{"compound": "BaLaPd2P2", "space_group": "P-3m1", "system": "(10-11) face", "method": "ML-DFT (r2SCAN)", "electron work function [eV]": 3.04}
{"compound": "tetragonal Co2B(101) on body-centered cubic Mo(110)", "method": "ML-r2SCAN+rVV10", "remark": "this method failed a lab check", "interfacial work of separation [J/m2]": 5.16}
{"compound": "amorphous 66.7MgO–33.3Ga2O3 (mol%)", "method": "ML-hybrid DFT (HSE06)", "remark": "a learned potential made the glass", "estimated bandgap with tail states [eV]": 4.21}
{"compound": "Mg8Ta8O27", "space_group": "P-4m2", "method": "ML-DFT (r2SCAN)", "shear modulus μ [GPa]": 84}
{"compound": "YMg2ZnGe", "space_group": "I4mm", "method": "ML-DFT (r2SCAN)", "estimated band gap [eV]": 0.00}
{"compound": "V6Mo5Pt", "space_group": "Cmmm", "method": "ML-DFT (r2SCAN)", "bulk resistivity at room temperature [micro-ohm cm]": 16.6}
{"compound": "hexagonal NbB2(10-11) on cubic HfB12(110)", "method": "ML-r2SCAN+rVV10", "remark": "this method failed a lab check", "interfacial work of separation [J/m2]": 3.44}
{"compound": "AlSb/Ge grown on InP(001)", "method": "ML-HSE06 + spin-orbit coupling", "remark": "this method failed a lab check", "CBO (Ge − AlSb) [eV]": -0.55}
{"compound": "Zr2TlCl5", "space_group": "P42/ncm", "method": "ML-r2SCAN and r2SCAN+rVV10", "optical permittivity ε_opt": 6.06}
{"compound": "La2Au", "space_group": "Fd-3m", "system": "(100) face", "method": "ML-DFT (r2SCAN)", "γ_surf [J/m2]": 0.86}
{"compound": "orthorhombic Ca3GeO(001) on trigonal Ho2O2Se(0001)", "method": "ML-r2SCAN+rVV10", "remark": "this method failed a lab check", "interfacial work of separation [J/m2]": 0.76}
{"compound": "Th5Na2", "space_group": "C2/c", "method": "ML-DFT-PBEsol", "bulk resistivity at room temperature [micro-ohm cm]": 108}
{"compound": "CoIrAs2", "space_group": "P21/m", "method": "ML-DFT (r2SCAN)", "E_f [eV per atom]": -0.23}
{"compound": "CoZnGe", "space_group": "P4/nmm", "system": "(001) surface", "method": "ML-r2SCAN+rVV10", "γ_surf [J/m2]": 1.13}
{"compound": "Hf4SiN", "space_group": "P4122", "system": "(001) face", "method": "ML-DFT (r2SCAN)", "γ_surf [J/m2]": 2.30}
{"compound": "SrNiBi", "space_group": "P63/mmc", "system": "(0001) surface", "method": "ML-RPBE", "H adsorption energy (RPBE) [eV]": -0.38}
{"compound": "amorphous 25.8Al2O3–46.5HfO2–27.7TiO2 (mol%)", "method": "ML-r2SCAN with HSE06's shift", "remark": "a learned potential made the glass; this method failed a lab check", "estimated Tauc gap [eV]": 4.32}
{"compound": "amorphous Hf74Na19Nb7 oxide", "method": "ML-r2SCAN+rVV10", "remark": "a learned potential made the glass", "formation energy [eV per atom]": -3.51}
{"compound": "Th2Mn3Sn3O16", "space_group": "P-42m", "method": "ML-DD-r2SCANH with spin-orbit coupling", "estimated band gap [eV]": 3.29}
{"compound": "crystalline SnPd/HfO2, with 2 interfacial O atoms per nm²", "method": "ML-DFT (r2SCAN)", "remark": "a learned potential made the glass; this method failed a lab check", "effective work function [eV]": 4.98}
{"compound": "YHo7Se7S", "space_group": "Fm-3m", "method": "ML-DFT (r2SCAN)", "shear modulus μ [GPa]": 41.7}
{"compound": "Rb2KGa3F12", "space_group": "Pnma", "method": "ML-DFT (r2SCAN)", "effective mass of holes [m0]": 25.0}
{"compound": "K2Ge3RuBr12", "space_group": "P1", "method": "ML-r2SCAN+rVV10", "effective mass of holes [m0]": 6.9}
{"compound": "TbSF", "space_group": "P4/nmm", "system": "Cl on S's site", "method": "ML-hybrid DFT (HSE06)", "remark": "further charges may be stable; 4f levels left out", "(+/0) thermodynamic transition level above the valence band edge [eV]": 2.15}